Rough figures, taken from calculations and perturbed at random

| Crystal | Space group | Case | Theory | Remark | Result |
|---|---|---|---|---|---|
| GeO2 | P42/mnm | vanadium migration by the interstitial mechanism, rutile, charge +3, unpaired electrons: 2 | approximate DFT (r2SCAN) | - | migration energy barrier along the [0 0 1] direction 0.74 eV |
| polar orthorhombic hafnia | - | O-vacancy-assisted migration of O-site F, q = +3 | approximate hybrid DFT (HSE06) | The guest and the vacancy have formal charges of one sign, so they may repel, and be kept together only by the definition | migration energy barrier along the [0 0 1] direction 0.36 eV |
| Si2N2O | Cmc21 | Cr migration by the interstitial mechanism, orthorhombic, charge +1, unpaired electrons: 5 | approximate hybrid DFT (HSE06) | - | migration energy barrier along the [0 0 1] direction 0.96 eV |
| tetragonal tin monoxide | - | migration of the Ge interstitial, q = 0 | approximate DFT (r2SCAN) | - | migration energy in the (0 0 1) plane 0.62 eV |
| SiC | P63mc | Se migration by the vacancy mechanism, 4H, on Si's site, paired with a vacancy of Si, charge -2 | approximate DFT (r2SCAN) | - | migration energy in the (0 0 1) plane 5.36 eV |
| zinc-blende ZnTe | - | migration of the Mo interstitial, q = 0 | approximate DFT (r2SCAN) | The search reached its limit of time before it had tried every likely hop, so a lower path is likelier than usual; At the highest saddle the closed shell isn't the lowest electronic state; If the spin changes on the way, to 4 unpaired electrons, the barrier in r2SCAN could be as low as 0.58 eV; If the spin changes on the way, to 4 unpaired electrons, the barrier in HSE06 could be as low as 0.59 eV; If the spin changes on the way, to 2 unpaired electrons, the barrier in r2SCAN in the smaller cell could be as low as 1.16 eV | migration barrier in all three dimensions 1.8 eV |
| anatase titanium dioxide | - | Ti-vacancy-assisted migration of Ti-site Hf, q = -4 | approximate hybrid DFT (HSE06) | The r2SCAN search in 216 sites also met a path whose top is at only about 2.3 eV | migration energy in the (1 0 -1) plane 2.71 eV |
| fluorite-type calcium fluoride | - | Ca-vacancy-assisted migration of Ca-site Cu, q = -2, unpaired electrons: 1 | approximate hybrid DFT (HSE06) | - | migration barrier in all three dimensions 1.6 eV |